Machine-learning estimates for real and hypothetical materials (not calculations).

| compound | space group | theory | resistivity times mean free path along best axis [×10⁻¹⁶ Ω m²] |
|---|---|---|---|
| YSc2InO3 | R3m | ML-DFT (r2SCAN) | 22 |